Read every value below as a machine-learned estimate of what the stated method would give, not as a calculation or measurement. Some random noise has been added.

Q: What is the surrogate HSE06 defect binding energy (pair and separate parts all uncharged, positive means bound) for the nearest-neighbour pair of a vacancy on the Te sublattice and Hf on the Zn sublattice in zinc-blende ZnTe? A: 0.5 eV.
Based on surrogate HSE06, the defect-pair binding energy for interstitial Cr as a nearest neighbour of a single Cr atom replacing Ga in GaN (P63mc) (remark: all defects neutral) is estimated at 1.9 eV.
Entry for a pair of adjacent defects in La2O3 comprising an extra Co atom between lattice sites and an interstitial N atom (remark: all defects neutral): surrogate HSE06 defect-pair binding energy = 4.05 eV.
Evaluating the association energy (energy released on pairing, with all species neutral) for the first-neighbour pair formed by one Zn atom in an interstitial position and one Zn atom in an interstitial position in fluorite CeO2 with surrogate HSE06 gives about 1.1 eV.
For CdTe (F-43m) with Sc at a site normally held by Cd sitting right next to the H_i defect, we find the surrogate HSE06 pair binding energy (neutral charge states, negative if unbound) to be 1.6 eV.
System: the S_O substitutional defect as a nearest neighbour of a single Cl atom replacing O in α-Al2O3; functional: surrogate HSE06; binding energy (neutral pair relative to its separate neutral parts, positive if bound): -0.2 eV.
Applied to the Mn_Ge substitutional defect immediately neighbouring substitutional Cu on the Ge site in GeO2 (P3121), surrogate HSE06 gives the pair binding energy (energy of the isolated neutral defects minus that of the neutral pair) as 2.2 eV.
The predicted pair dissociation energy (energy needed to split the neutral pair into isolated neutral defects) for an interstitial N atom and substitutional In on the Al site in adjacent positions in the Al2O3 (R-3c) lattice, using surrogate HSE06, is 0.7 eV.
